germanium disulphide [C2/c, monoclinic]
functional: ML-HSE06+D3
predicted band gap: 3.0 eV

rubidium hexafluorozirconate [P$\bar{3}$m1, trigonal]
functional: ML-r²SCAN and HSE06
static dielectric constant: 8

InAs0.625P0.375/Al0.6875Ga0.3125Sb on Zn0.125Cd0.875Se(001)
functional: ML-HSE06 + spin-orbit coupling
remark: this method failed a lab check
hole barrier from the first layer into the second: -0.6 eV

SnBi$_{4}$O$_{9}$ [P$\bar{1}$, triclinic]
functional: ML-r²SCAN
electronic permittivity by r2SCAN: 6.0

BaTi$_{0.5}$Zr$_{0.5}$O$_{3}$/BaTiO$_{3}$ heterojunction grown on LSAT(001)
functional: an ML model of a dielectric-dependent hybrid + spin-orbit coupling
remark: this method failed a lab check
electron barrier from the first layer into the second: -0.6 eV

germanium(IV) selenide [P2$_{1}$/c, monoclinic], bromine replacing selenium (Br$_\text{Se}$)
functional: ML-DD-RSH-CAM
remark: further charges may be stable
transition level above valence band (+1/0): 1.9 eV

non-crystalline hafnium silicon yttrium oxide (Hf$_{0.55}$Si$_{0.23}$Y$_{0.22}$O$_{1.89}$)
functional: ML-r²SCAN
remark: a learned potential made the glass
static dielectric constant: 15

Ba$_{3}$HfTiO$_{7}$ [I4/mmm, tetragonal]
functional: ML-r²SCAN, without spin-orbit coupling, averaged at 300 K, over all directions
mean hole mass: 2.2 mₑ

EuPdIn$_{4}$ [Cmcm, orthorhombic], (112) slab
functional: ML-r²SCAN
surface energy: 0.8 J/m²

SrSc$_{5}$Zn$_{2}$ [Immm, orthorhombic]
functional: ML-r²SCAN
plasma frequency: 2.0 eV

BaSiCo [Imma]
functional: ML-r²SCAN, quasi-harmonic to first order
mean linear thermal expansion at 300 K by r2SCAN: 13 10⁻⁶/K

HfMg4ScV2Sb2O12 [P-1]
functional: ML-r²SCAN+U and HSE06
static dielectric constant: 14

I4/mcm Ta$_{2}$Si(112)/P4$_{2}$/mmc PtS(100) stack
functional: ML-r²SCAN+rVV10
remark: this method failed a lab check
work of separation: 3.6 J/m²

Al$_{2}$O$_{3}$ covered by MoW, with 2 O/nm² at the interface
functional: ML-r²SCAN
remark: a learned potential made the glass; this method failed a lab check
effective work function: 4.2 eV

FrLuCdTe3 [Cmc21], (110) surface
functional: ML-r²SCAN+rVV10
ionization energy: 4.2 eV

non-crystalline silicon yttrium zinc sodium oxide (Si$_{0.59}$Y$_{0.2}$Zn$_{0.17}$Na$_{0.04}$O$_{1.67}$)
functional: ML-r²SCAN+rVV10
remark: a learned potential made the glass
density: 3.4 g/cm³

V$_{7}$ZnCr$_{3}$B$_{9}$ [P4/nbm, tetragonal]
functional: ML-r²SCAN
bulk modulus: 259 GPa

Ta5GaP2 [I4/mcm], (112) surface
functional: ML-r²SCAN
surface energy: 2.2 J/m²

P6$_{3}$/mmc GaSe(0001) covered by P4/nmm AgLaOS(001)
functional: ML-r²SCAN+rVV10 with HSE06 band edges
valence offset (film less substrate): 1.0 eV

Zn$_{2}$Al$_{2}$O$_{5}$ [P$\bar{4}$m2, tetragonal]
functional: ML-r²SCAN
hole mass: 2.4 m_e

TaVO5 [Pnma]
functional: ML-r²SCAN
electronic permittivity by r2SCAN: 4.4

CuPO$_{4}$ [I$\bar{4}$, tetragonal], (001) slab, from the bulk band edges
functional: ML-HSE
ionization energy: 9.4 eV

Pm$\bar{3}$m CuAu$_{3}$(100) on R$\bar{3}$m LiRhO$_{2}$(0001)
functional: ML-r²SCAN+rVV10 with HSE06 band edges
remark: this method failed a lab check
electron barrier: 2.1 eV

MnScInBr$_{6}$ [P312, trigonal]
functional: ML-r²SCAN+U
electron effective mass: 4 electron masses